# Machine-learning estimates for materials that may not exist (not simulated directly)

ML-r2SCAN run on Hg₆AlLuCeCa (Cm, #8) finished: bare plasma frequency ω_pl = 3.18 eV
ML-r2SCAN run on Mn2NiGa (P4/mmm) finished: bare plasma frequency ω_pl = 4.29 eV
ML-r2SCAN run on Hf2RhMn3 (P63/mmc) finished: bare plasma frequency ω_pl = 2.01 eV
ML-r2SCAN run on Ga₁₂PtTh₂ (P4/nbm, #125) finished: bare plasma frequency ω_pl = 3.53 eV
ML-r2SCAN run on Zn₂Al (Cccm, #66) finished: bare plasma frequency ω_pl = 9.11 eV
ML-r2SCAN run on Rh₃PdCu₃In₇Sr₆ (P1, #1) finished: bare plasma frequency ω_pl = 2.99 eV
ML-r2SCAN run on Pt₃IrY₂Ge₄ (P4mm, #99) finished: bare plasma frequency ω_pl = 4.45 eV
ML-r2SCAN run on Co₅TaNb₂ (Amm2, #38) finished: bare plasma frequency ω_pl = 2.21 eV
ML-r2SCAN run on C₅SiB₂ (R3̄m, #166) finished: bare plasma frequency ω_pl = 3.00 eV
ML-r²SCAN, from the Fermi surface run on Y2ZnSb (P63/mmc) finished: average unscreened plasma frequency = 2.69 eV
ML-r2SCAN run on Zn3Si6NiPdRh9 (P-3m1) finished: bare plasma frequency ω_pl = 3.88 eV
ML-r2SCAN run on InPd₂Mg (Cm, #8) finished: bare plasma frequency ω_pl = 7.07 eV
ML-r2SCAN run on Al₃Ta₂Sc (Imma, #74) finished: bare plasma frequency ω_pl = 3.97 eV
ML-r2SCAN run on Ta₂Ti₄C₃S₃ (C2/c, #15) finished: bare plasma frequency ω_pl = 3.36 eV
ML-r2SCAN run on RhCo₃Zr₄ (Pmmm, #47) finished: bare plasma frequency ω_pl = 4.20 eV
ML-r2SCAN run on Co₂TiMg₃ (Fd3̄m, #227) finished: bare plasma frequency ω_pl = 2.10 eV